Estimated by a model fitted to DFT

film of Co2MnAl(100) on SrTiO3(100)
functional: ML-r2SCAN+rVV10
remark: this method failed a lab check: work of separation
W_sep: 2.99 J/m^2

film of Ag(100) on TiS3(001)
functional: ML-r2SCAN+rVV10
remark: this method failed a lab check: work of separation
W_sep: 0.83 J/m^2

film of PrMg(110) on Zr5Te4(100)
functional: ML-r2SCAN+rVV10
W_sep: 1.17 J/m^2

film of ThRh3(100) on CoAl(110)
functional: ML-r2SCAN+rVV10
W_sep: 4.51 J/m^2

Pm-3n Nb3Au(111) on Fd-3m NdMg2(111)
functional: ML-r2SCAN+rVV10
W_sep: 2.85 J/m^2

Pm-3m NiAl(110) on Fm-3m Rb2PtCl6(110)
functional: ML-r2SCAN+rVV10
remark: this method failed a lab check: work of separation
W_sep: 0.43 J/m^2

film of Li(111) on ThNi2(0001)
functional: ML-r2SCAN+rVV10
W_sep: 2.44 J/m^2

film of V2C(110) on Zr3GeO8(001)
functional: ML-r2SCAN+rVV10
remark: this method failed a lab check: work of separation
W_sep: 2.82 J/m^2

film of Hf5Te4(110) on NbTe2(10-1)
functional: ML-r2SCAN+rVV10
W_sep: 0.81 J/m^2

film of CdZnTe2(100) [zincblende (110)] on ScAuSn(100)
functional: ML-r2SCAN+rVV10
W_sep: 0.93 J/m^2

film of Pd2Ge(11-21) on LiPd(0001)
functional: ML-r2SCAN+rVV10
W_sep: 2.64 J/m^2

film of MnS(100) on ZnAs(010)
functional: ML-r2SCAN+rVV10
W_sep: 0.68 J/m^2

P4/nmm BaHCl(001) on Fm-3m LiCl(100)
functional: ML-r2SCAN+rVV10
W_sep: 0.28 J/m^2

P6/mmm AlB2(0001) on P63/mmc Tl(0001)
functional: ML-r2SCAN+rVV10
W_sep: 1.09 J/m^2

film of LaCu2(0001) on PdCoO2(0001)
functional: ML-r2SCAN+rVV10
W_sep: 4.95 J/m^2

Ca(111) on top of Si3N4(0001) (β-silicon nitride type)
functional: ML-r2SCAN+rVV10
remark: this method failed its lab check
W_sep: 2.42 J/m^2